Within ML-r2SCAN, the (001) surface plane of orthorhombic CoPSe in Pbca, #61 is found to have a filled surface states above valence top of 0.184 eV. Within ML-r²SCAN+rVV10, CdMn2FeTe4 in I-42m (at 300 K) is found to have an isochoric heat capacity of 1.30 MJ/(m³ K). Within ML-r2SCAN, Mg7Ga6 in R-3m is found to have a lowest plasmon of 12.8 eV. Within ML-r2SCAN, cubic Ta2Al6CoPd18Pt9 in F-43m, #216 is found to have a reflectance (dip in reflectance) of 55.6 %. Within ML-r2SCAN, CaBiO3 in P-1 is found to have an estimated least direct gap of 1.71 eV. Within ML-r²SCAN+U, monoclinic CaMnP4O12 in C2/c, #15 is found to have a distance to the next valence band of its spin of 0.002 eV. Within ML-r2SCAN, orthorhombic Sc6Ag5Sb in Immm, #71 is found to have a resistivity times mean free path of 18.0 ×10⁻¹⁶ Ω m². rhombohedral Ag4PbP10 in R3m, #160 was studied in ML-r²SCAN, of the electrons alone, at long wavelengths, where its refractive index equals 3.56. monoclinic Sr2AcSbO6 in P2_1/c, #14 was studied in ML-r2SCAN, where its bulk over shear modulus equals 2.29. Within ML-r²SCAN shifted to the HSE06 gap + spin-orbit coupling, hexagonal LiSrBr3 in P-6, #174 is found to have a refractive index at 589 nm (along c) of 1.82. Within ML-r²SCAN+rVV10 and r²SCAN, ZnGaInTe4 in I-4 is found to have an elastic constant (C13) of 26 GPa. Within ML-r²SCAN+rVV10, rhombohedral Sc24Ge2As9PSe9 in R-3m, #166 is found to have a reflectance (550 nm) of 33.0 %. Y3CuGe3 in C2/m was studied in ML-r2SCAN, where its absorption of a small sphere in water (400 to 700 nm) equals 12.9 μm²/μm³. Within ML-r2SCAN, orthorhombic Cu2Ga2Al in Cmcm, #63 is found to have a states at the Fermi level of 0.228 per eV per atom. tetragonal Nb4MnC4 in I4/m, #87 was studied in ML-r2SCAN, where its magnetisation equals 0.002 T. Within ML-r2SCAN, monoclinic Ni2As2O7 in C2/m, #12 is found to have a magnetisation of 0.001 T.